Crystal	Symmetry	System	Method	Enthalpy of dissolution of the solute from its elemental form [eV]
Mo	I-43m	dilute Al solute	ML-r²SCAN	-0.65
Ta	Fm$\bar{3}$m	dilute Ga impurity	ML-r²SCAN	-0.43
Bi	R$\bar{3}$m	dilute Fe impurity	ML-r2SCAN+rVV10	2.13
α-Cr	-	dilute Al impurity	ML-r²SCAN	-0.40